Rough figures, taken from calculations and perturbed at random

{"compound": "fluorite CaF2", "system": "mobile interstitial K in charge state +1", "method": "approximate HSE06", "long-range migration barrier (in all three dimensions) [eV]": 2.07}
{"compound": "silicon", "system": "Ga_Si-Fe_i pair", "method": "approximate HSE06", "remark": "at or just beyond a band edge in HSE06", "transition level above valence band (0/-1) [eV]": 1.25}
{"compound": "zinc-blende CdTe", "system": "Ga_Cd-Ga_Cd pair", "method": "approximate HSE06", "binding energy, neutral complex from neutral partners [eV]": -0.21}
{"compound": "sinoite (Si2N2O)", "system": "Al on Si's site next to interstitial H", "method": "approximate HSE06", "stabilization energy of the pair in Al_Si(-1) + H_i(+1) → Al_Si–H_i(0) [eV]": 1.25}
{"compound": "SiO2", "space_group": "P3221", "system": "Pt_int in the 0 charge state, α-quartz", "method": "approximate HSE06", "migration barrier (along [0 0 1]) [eV]": 0}
{"compound": "HfO2", "space_group": "P21/c", "system": "interstitial Li diffusion, monoclinic, charge +1", "method": "approximate HSE06", "energy barrier for diffusion (excluding formation) (within the (1 0 0) plane) [eV]": 1.56}
{"compound": "HfSiO4", "space_group": "I41/amd", "system": "F atom occupying an O site next to F on the O site", "method": "approximate HSE06", "remark": "F_O–F_O(0) has rearranged away from the named sites; the host may rearrange around F_O–F_O(0)", "+2/0 level relative to the VBM [eV]": 5.32}
{"compound": "zinc-blende GaAs", "system": "vacant Ga site beside C at an As site", "method": "approximate HSE06", "remark": "C_As–v_Ga can rearrange into a lower defect; v_Ga can rearrange into a lower defect", "association energy for C_As(-1) + v_Ga(0) → C_As–v_Ga(-1) [eV]": -0.12}